Learned estimates of DFT results

ML-r²SCAN run on V2H/ZnS(001) metal-semiconductor junction finished: interfacial energy per unit area (γ_int) = 0.57 J/m²
ML-r²SCAN run on V2B3 on c-BN(001) finished: interfacial energy per unit area (γ_int) = 4.54 J/m²